ML estimates for real and hypothetical materials (not calculations)

According to ML-r2SCAN meta-GGA, monoclinic Zn19Hf3La16TaN40 in Cm has a DOS(EF) of 0.175 per eV per atom.
At the ML-r2SCAN shifted to the HSE06 gap level, Cu2CdSiMoSe3 in Cm shows a long-wavelength birefringence of 0.230.
At the ML-r2SCAN meta-GGA level, cubic MgMn7Se8 in F-43m shows a hole polaron effective mass of 1.80 m0.
According to ML-r2SCAN+rVV10, Sr9As4S15 in R3m has an effective mass of electrons in the (001) plane of 1.27 m0.